Estimates for ideal, clean interfaces

rhombohedral Sb(0001) on top of cubic SrTiO3(110); estimated r2SCAN+rVV10 (remark: this method failed a lab check: work of separation); work of separation 0.39 J/m²
cubic SrO(100) on top of rhombohedral BaGeF6(10-10); estimated r2SCAN+rVV10; work of separation 0.4 J/m²
P42/mnm MgH2(100) on P63/mmc WSe2(0001); estimated r2SCAN+rVV10; work of separation 0.23 J/m²
P-4m2 HgCdTe2(100) [zincblende (110)] on P2/c MgWO4(010); estimated r2SCAN+rVV10; work of separation 0.25 J/m²
antiperovskite Sr3BiN(110) on top of cubic Bi2Sn2O7(110); estimated r2SCAN+rVV10; work of separation 1.26 J/m²
hexagonal CrSb(10-10) on top of orthorhombic YSi(010); estimated r2SCAN+rVV10; work of separation 1.48 J/m²
film of Ni(111) on MoB(112); estimated r2SCAN+rVV10 (remark: this method has passed no lab check, and failed one on pairs that react); work of separation 4.46 J/m²
Pnma PtSi(101) on I4/m Ga2Te5(100); estimated r2SCAN+rVV10 (remark: this method failed a lab check: work of separation); work of separation 0.83 J/m²
P-421m AgYTe2(001) on Fd-3m Gd2Ti2O7(100); estimated r2SCAN+rVV10; work of separation 1.03 J/m²
cubic BaS(100) on top of cubic CdF2(111); estimated r2SCAN+rVV10; work of separation 0.69 J/m²
Pnnm OsSb2(110) on P63/mmc Al5C3N(0001); estimated r2SCAN+rVV10; work of separation 0.57 J/m²
trigonal Ag2F(01-11) on top of orthorhombic V3B4(001); estimated r2SCAN+rVV10; work of separation 2.95 J/m²
hexagonal Zn(0001) on top of tetragonal CuMnAs(001); estimated r2SCAN+rVV10; work of separation 2.47 J/m²
Pnma YF3(010) on C2/m BaBiO3(111); estimated r2SCAN+rVV10; work of separation 0.97 J/m²
orthorhombic RuB2(100) on top of rhombohedral RbDyS2(10-14); estimated r2SCAN+rVV10 (remark: this method failed a lab check: work of separation); work of separation 1.49 J/m²
fcc Pd(100) on top of rhombohedral RbErS2(10-11); estimated r2SCAN+rVV10 (remark: this method failed a lab check: work of separation); work of separation 1.32 J/m²